Approximate values from a learned model for real and hypothetical materials

* hexagonal Ru(0001) on top of orthorhombic InPO4(011): ML-r²SCAN+rVV10 with HSE06 band edges (remark: this method failed a lab check) ΦBp 3.11 eV
* MAX-phase Ti2AlN(0001) on top of orthorhombic SrGa2Te4(110), coincidence cell 2: ML-r²SCAN+rVV10 with HSE06 band edges (remark: this method failed a lab check) ΦBp 0.96 eV
* P4/mmm MnAl(101) on R3m MoS2(0001): ML-r²SCAN+rVV10 with HSE06 band edges (remark: this method failed a lab check) ΦBp 0.86 eV
* cubic TaC(100) on top of rhombohedral B(10-11): ML-r²SCAN+rVV10 with HSE06 band edges (remark: this method failed a lab check) ΦBp 0.48 eV
* orthorhombic W2C(010) on top of cubic LiBr(110): ML-r²SCAN+rVV10 with HSE06 band edges (remark: this method failed a lab check) ΦBp 3.79 eV
* tetragonal InBi(001) on top of cubic KCl(100): ML-r²SCAN+rVV10 with HSE06 band edges (remark: this method failed a lab check) ΦBp 2.99 eV
* P42/mnm Ti2N(110) on P4/nmm BiOI(001): ML-r²SCAN+rVV10 with HSE06 band edges (remark: this method failed a lab check) ΦBp 2.43 eV
* TaN(10-10) [P-6m2] on top of cubic CaO(100): ML-r²SCAN+rVV10 with HSE06 band edges (remark: this method failed a lab check) ΦBp 1.03 eV
* CsCl-type TmTl(100) on top of tetragonal GeO2(100): ML-r²SCAN+rVV10 with HSE06 band edges (remark: this method failed a lab check; 4f levels left out) ΦBp 3.93 eV
* fcc Co(110) on top of trigonal Pd3P2S8(0001): ML-r²SCAN+rVV10 with HSE06 band edges (remark: this method failed a lab check) ΦBp 1.52 eV
* hexagonal AuSn(0001) on top of tetragonal BaO2(110): ML-r²SCAN+rVV10 with HSE06 band edges (remark: this method failed a lab check) ΦBp 2.27 eV
* tetragonal Fe2B(001) on top of rhombohedral ZrCl2(0001), coincidence cell 2: ML-r²SCAN+rVV10 with HSE06 band edges (remark: this method failed a lab check) ΦBp 0.17 eV
* Pnma Ru2Si(010) on R-3m KHoS2(10-14), fit 2: ML-r²SCAN+rVV10 with HSE06 band edges (remark: this method failed a lab check; 4f levels left out) ΦBp 2.24 eV
* cubic NbN(100) on top of cubic AlP(110): ML-r²SCAN+rVV10 with HSE06 band edges (remark: this method failed a lab check) ΦBp 1.43 eV
* cubic CoSi2(110) on top of ε-GaSe(0001): ML-r²SCAN+rVV10 with HSE06 band edges (remark: this method failed a lab check) ΦBp 0.88 eV
* hexagonal La(0001) on top of cubic SrS(100), coincidence cell 2: ML-r²SCAN+rVV10 with HSE06 band edges (remark: this method failed a lab check) ΦBp 3.21 eV
* fcc Pt(111) on top of rhombohedral TlBiS2(10-14): ML-r²SCAN+rVV10 with HSE06 band edges (remark: this method failed a lab check) ΦBp 0.55 eV
* cubic CoAl(110) on top of rhombohedral TlSbTe2(10-14): ML-r²SCAN+rVV10 with HSE06 band edges (remark: this method failed a lab check) ΦBp 0.24 eV
* tetragonal Zr3Ge(110) on top of cubic RuSi(110): ML-r²SCAN+rVV10 with HSE06 band edges (remark: this method failed a lab check) ΦBp 0.26 eV
* hexagonal TaSi2(10-10) on top of cubic SrO(100): ML-r²SCAN+rVV10 with HSE06 band edges (remark: this method failed a lab check) ΦBp 3.93 eV
* orthorhombic Ag3Sn(001) on top of tetragonal Ga2AsP(100) [zincblende (110)]: ML-r²SCAN+rVV10 with HSE06 band edges (remark: this method failed a lab check) ΦBp 0.58 eV
* P6422 TaSi2(10-11) on F-43m TiCoSb(110): ML-r²SCAN+rVV10 with HSE06 band edges (remark: this method failed a lab check) ΦBp 0.93 eV
* cubic YPd3(110) on top of rhombohedral RbErS2(10-14), coincidence cell 2: ML-r²SCAN+rVV10 with HSE06 band edges (remark: this method failed a lab check; 4f levels left out) ΦBp 2.21 eV
* P213 PtAl(111) on Pmc21 InGaN2(010) [wurtzite (10-10)]: ML-r²SCAN+rVV10 with HSE06 band edges (remark: this method failed a lab check) ΦBp 1.52 eV
* Fm-3m Al(111) on Fm-3m CdO(100), fit 2: ML-r²SCAN+rVV10 with HSE06 band edges (remark: this method failed a lab check) ΦBp 2.11 eV
* P-3m1 Ta2C(10-10) on Pmc21 ScAlN2(100) [wurtzite (11-20)]: ML-r²SCAN+rVV10 with HSE06 band edges (remark: this method failed a lab check) ΦBp 2.63 eV
* I4/mmm HfH2(101) on P-1 Te3SeO8(001): ML-r²SCAN+rVV10 with HSE06 band edges (remark: this method failed a lab check) ΦBp 2.80 eV
* tetragonal Hf2Si(211) on top of monoclinic InNbO4(010): ML-r²SCAN+rVV10 with HSE06 band edges (remark: this method failed a lab check) ΦBp 4.20 eV
* bcc Na(110) on top of cubic SrN2O6(100): ML-r²SCAN+rVV10 with HSE06 band edges (remark: this method failed a lab check) ΦBp 5.28 eV
* trigonal Ta2C(0001) on top of rhombohedral CrBr3(0001): ML-r²SCAN+rVV10 with HSE06 band edges (remark: this method failed a lab check) ΦBp 2.03 eV
* hexagonal AuSn(10-10) on top of cubic SrTe(100): ML-r²SCAN+rVV10 with HSE06 band edges (remark: this method failed a lab check) ΦBp 1.11 eV
* bcc Ra(110) on top of tetragonal AlInAs2(100) [zincblende (110)]: ML-r²SCAN+rVV10 with HSE06 band edges (remark: this method failed a lab check) ΦBp 0.91 eV